Estimates for ideal, clean interfaces

Q: What does ML-r²SCAN+rVV10 give for R-3m NiCl2(0001)/P4_2/mnm GeO2(100)?
A: The interfacial work of separation is 0.23 J m⁻².

Task: estimate the ML-r²SCAN+rVV10 result for I4/mmm NbGa3(001)/F-43m GaSb(100) (remark: this method failed a lab check: work of separation).
Answer: interfacial work of separation 1.74 J m⁻²